At the ML-DFT (r2SCAN) level, La2O3–SiO2–Al2O3–HfO2 glass (26.2 mol% La2O3, 46.9 mol% SiO2, 11.7 mol% Al2O3, 15.2 mol% HfO2) (remark: a learned potential made the glass) shows a total dielectric constant (electronic + ionic) of 13.7.
At the ML-DFT (r2SCAN) level, B0.37Al0.36Si0.27O1.15N0.32 glass (remark: a learned potential made the glass) shows a total dielectric constant (electronic + ionic) of 5.88.
According to ML-DFT (r2SCAN), Ba5Si15Te80 glass (at.%) (remark: a learned potential made the glass) has a total dielectric constant (electronic + ionic) of 23.0.
At the ML-DFT (r2SCAN) level, amorphous In62Bi20Zn18 oxide (remark: a learned potential made the glass) shows a total dielectric constant (electronic + ionic) of 18.4.
According to ML-DFT (r2SCAN), amorphous Te62Fe38 oxide (remark: a learned potential made the glass) has a total dielectric constant (electronic + ionic) of 19.1.
According to ML-DFT (r2SCAN), Y2O3-Lu2O3 glass (molar ratio 54:46) (remark: a learned potential made the glass) has a total dielectric constant (electronic + ionic) of 16.9.
At the ML-DFT (r2SCAN) level, Si0.87Y0.13O1.56N0.25 glass (remark: a learned potential made the glass) shows a total dielectric constant (electronic + ionic) of 5.96.
According to ML-DFT (r2SCAN), CaO–In2O3–Ga2O3–WO3 glass (69.4 mol% CaO, 11.2 mol% In2O3, 6.5 mol% Ga2O3, 12.9 mol% WO3) (remark: a learned potential made the glass) has a total dielectric constant (electronic + ionic) of 14.4.
According to ML-DFT (r2SCAN), amorphous In49Sn27Al24 oxide (remark: a learned potential made the glass) has a total dielectric constant (electronic + ionic) of 14.2.
At the ML-DFT (r2SCAN) level, amorphous Co88Sr12 oxide (remark: a learned potential made the glass) shows a total dielectric constant (electronic + ionic) of 13.5.
At the ML-DFT (r2SCAN) level, Si51Te49 glass (at.%) (remark: a learned potential made the glass) shows a total dielectric constant (electronic + ionic) of 11.8.
According to ML-DFT (r2SCAN), Sc2O3–SiO2–B2O3–SnO2 glass (25.7 mol% Sc2O3, 34.7 mol% SiO2, 13.2 mol% B2O3, 26.4 mol% SnO2) (remark: a learned potential made the glass) has a total dielectric constant (electronic + ionic) of 10.4.
At the ML-DFT (r2SCAN) level, SnO2–In2O3–SrO–Ga2O3 glass (57.7 mol% SnO2, 24.4 mol% In2O3, 14.1 mol% SrO, 3.8 mol% Ga2O3) (remark: a learned potential made the glass) shows a total dielectric constant (electronic + ionic) of 14.8.
According to ML-DFT (r2SCAN), amorphous N38As62 at 2.775 g/cm³ (remark: a learned potential made the glass) has a total dielectric constant (electronic + ionic) of 15.3.
According to ML-DFT (r2SCAN), Ag31Se69 glass (at.%) (remark: a learned potential made the glass) has a total dielectric constant (electronic + ionic) of 21.0.
At the ML-DFT (r2SCAN) level, amorphous Ge47Ga24Sb9Se20 (remark: a learned potential made the glass) shows a total dielectric constant (electronic + ionic) of 20.7.